Estimated by a model fitted to DFT

With ML-r2SCAN+rVV10, we obtain for the orthorhombic PtSi (100)/fcc Cu (111) interface a separation work of 3.1 J/m^2.
Calculations on the cubic PdCu₃ (100)/orthorhombic Pd₇Se₄ (100) interface with ML-r2SCAN+rVV10 yield a separation work of 2.8 J/m^2.
With ML-r2SCAN+rVV10, we obtain for the trigonal Ho₂O₂Se (0001)/tetragonal BiOBr (001) interface a separation work of 0.3 J/m^2.
Calculations on the hexagonal AlB₂ (0001)/cubic Fe (111) interface with ML-r2SCAN+rVV10 yield a separation work of 4.1 J/m^2.
With ML-r2SCAN+rVV10, we obtain for TiC (001) (rock salt type) covered by Co (0001) (remark: this method has passed no lab check, and failed one on pairs that react) an ideal work of separation (W_sep) of 3.3 J/m^2.
Calculations on P-421c Pd4S(100) on P4/mmm PdHg(101) with ML-r2SCAN+rVV10 yield a separation work of 2.8 J/m^2.
Calculations on R3c BiFeO3(11-20) on R-3m Ba3V2O8(01-12) with ML-r2SCAN+rVV10 yield a separation work of 1.3 J/m^2.
With ML-r2SCAN+rVV10, we obtain for F-43m LiAlSi(110) on I-42d MgGeP2(001) a separation work of 1.4 J/m^2.